Approximate values from a learned model (not simulated directly).

crystal; symmetry; functional; average electron effective mass [mₑ]
HfSnS₃; Pnma; ML-r²SCAN+rVV10; 0.77